Properties predicted by machine learning for real and hypothetical materials.

With ML-r2SCAN+rVV10, we obtain for C19H16N2 (P-1) a universal anisotropy index of 4.8. With ML-r2SCAN meta-GGA, we obtain for orthorhombic Sr3Co2Pt (Pmm2, No. 25) a universal anisotropy index of 0.80. With ML-r2SCAN meta-GGA, we obtain for tetragonal La5Sr2Sn (I4/mcm, No. 140) a universal anisotropy index of 0.54. With ML-r2SCAN meta-GGA, we obtain for tetragonal Li3IrS2 (I41/a, No. 88) a universal anisotropy index of 0.98. With ML-r2SCAN+U, we obtain for tetragonal ZrSnP2O8 (I-42m, No. 121) a universal anisotropy index of 2.76. With ML-r2SCAN meta-GGA, we obtain for orthorhombic Sr3LaZn4Ge (Cmmm, No. 65) a universal anisotropy index of 0.45. With ML-r2SCAN+rVV10, we obtain for Ag7Al4Sb9 (Pmmn) a universal anisotropy index of 0.45. Calculations on Ga2SrO4 (Ama2) with ML-r2SCAN meta-GGA yield a universal anisotropy index of 0.37.